Learned estimates of DFT results for real and hypothetical materials:

orthorhombic YMn2BC (space group Cmcm) by ML-r2SCAN meta-GGA -> phonon-limited resistivity at 300 K 58 μΩ cm
orthorhombic PrNiGe2 (space group Cmcm) by ML-r2SCAN meta-GGA -> phonon-limited resistivity at 300 K 24 μΩ cm
tetragonal KCoGa6 (space group P4/mmm) by ML-r2SCAN meta-GGA -> phonon-limited resistivity at 300 K 23 μΩ cm
Zr4Tl3Sb (space group P3m1) by ML-GGA-PBEsol -> phonon-limited resistivity at 300 K 59 μΩ cm